A fitted model's guesses for real and hypothetical materials.

With ML-r2SCAN meta-GGA, we obtain for CaIr2 (P63/mmc) a position of the reflectivity dip of 557 nm.
With ML-r2SCAN meta-GGA, we obtain for Ta15Ga2Si5Ag3 (P3m1) a position of the reflectivity dip of 502 nm.
With ML-r2SCAN meta-GGA, we obtain for tetragonal Ba2CoMnO6 (I4/mmm) a position of the reflectivity dip of 517 nm.
With ML-r2SCAN meta-GGA, we obtain for La5O7 (C2/m) a position of the reflectivity dip of 606 nm.
Calculations on orthorhombic La4SnTe3 (Cmmm) with ML-r2SCAN meta-GGA yield a position of the reflectivity dip of 518 nm.
Calculations on orthorhombic HfTiSn2 (Pmmm) with ML-r2SCAN meta-GGA yield a position of the reflectivity dip of 458 nm.
Calculations on RuPdIn2 (P4/mmm) with ML-r2SCAN meta-GGA yield a position of the reflectivity dip of 448 nm.
Calculations on hexagonal Sr3Nb5Sn4Ge4Pd2 (P6_3mc) with ML-r2SCAN meta-GGA yield a position of the reflectivity dip of 506 nm.
Calculations on monoclinic La6RhSe3S2 (C2/m) with ML-r²SCAN+rVV10 yield a position of the reflectivity dip of 557 nm.
With ML-r2SCAN meta-GGA, we obtain for Ca3Y2Zn (P4/mmm) a position of the reflectivity dip of 441 nm.
Calculations on tetragonal IrAuRu (I4/mmm) with ML-r2SCAN meta-GGA yield a position of the reflectivity dip of 483 nm.
Calculations on orthorhombic Y3NiPt2Zn2In (Amm2) with ML-r2SCAN meta-GGA yield a position of the reflectivity dip of 542 nm.
Calculations on cubic Ti2CrAl (Fm-3m) with ML-r2SCAN meta-GGA yield a position of the reflectivity dip of 538 nm.
Calculations on trigonal MnTe2Cu (P-3m1) with ML-r2SCAN meta-GGA yield a position of the reflectivity dip of 524 nm.
With ML-r2SCAN meta-GGA, we obtain for trigonal Zr4CAu2P (P-3m1) a position of the reflectivity dip of 541 nm.
Calculations on tetragonal Ni2Cr2Se5 (I4/mmm) with ML-r²SCAN+rVV10 yield a position of the reflectivity dip of 498 nm.
With ML-r2SCAN meta-GGA, we obtain for orthorhombic Y4RhSe3 (Cmmm) a position of the reflectivity dip of 663 nm.
Calculations on orthorhombic Ag8PdCo2 (Immm) with ML-r2SCAN meta-GGA yield a position of the reflectivity dip of 500 nm.
Calculations on tetragonal Y10Cu11Ag9 (P4/nmm) with ML-r2SCAN meta-GGA yield a position of the reflectivity dip of 508 nm.
Calculations on tetragonal Sr2PtCo3Sn4 (P-4m2) with ML-r2SCAN meta-GGA yield a position of the reflectivity dip of 477 nm.
Calculations on tetragonal Sr2Ni4GaAs3 (P-4m2) with ML-r2SCAN meta-GGA yield a position of the reflectivity dip of 417 nm.
With ML-r2SCAN meta-GGA, we obtain for Sr2RhIrMg4 (Amm2) a position of the reflectivity dip of 462 nm.
With ML-r2SCAN meta-GGA, we obtain for ScMg3Al3 (P63/m) a position of the reflectivity dip of 549 nm.
Calculations on orthorhombic Pt2GaSr3 (Pmc2_1) with ML-r2SCAN meta-GGA yield a position of the reflectivity dip of 426 nm.